About these data: all values are estimated by a machine-learned model of the named method and are neither calculated nor measured. Some random noise has been added.

Evaluating the best-site segregation energy for In (body-centred tetragonal) on Si(110) with the Pt interstitial at the interface (remark: an idealized interface) with ML-estimated r2SCAN gives -2.84 eV.
Property: binding energy; system: the nearest-neighbour configuration of an extra F atom between lattice sites and the Ag_Ge substitutional defect in SiGe (remark: all defects neutral); ML-estimated HSE06 value: about 1.4 eV.
Based on ML-estimated HSE06, the binding energy for a vacant Si site and a single Ta interstitial on neighbouring sites in SiGe (remark: all defects neutral) is estimated at 2.2 eV.
The ML-estimated r2SCAN+rVV10 functional places the work of separation for an overlayer of Pb(111) on NbB(010) (CrB structure) with F at a dose of 7.2e14 cm^-2 at the buried interface (remark: this method has passed no lab check, and failed one on pairs that react) at 1.0 J/m2.
Question: For the P_C substitutional defect next to one N atom in place of a host C atom in 4H-SiC, what is the binding energy (energy released when two neutral defects form a neutral pair) in ML-estimated HSE06? Answer: about 1.7 eV.
The ML-estimated r2SCAN result for the interfacial segregation energy of substitutional Al at the boundary between Si(110) and a film of Sb (remark: an idealized interface) is -1.0 eV.
Checked the ML-estimated HSE06 defect-pair binding energy (all species neutral, positive for attraction) for a single Ag adatom as a nearest neighbour of C at a site normally held by Mo in monolayer MoSe2 and got about 2.13 eV.
The ML-estimated HSE06 number for the defect binding energy (pair and separate parts all uncharged, positive means bound) of wurtzite BeO containing Co at an interstitial site and Fe at an interstitial site as nearest neighbours is 0.3 eV.
For vanadium at an interstitial site as a nearest neighbour of an interstitial Sc atom in LaAlO3 (R-3c), the pair binding strength (energy by which the neutral pair lies below its separate neutral constituents) expected from ML-estimated HSE06 is 1.3 eV.
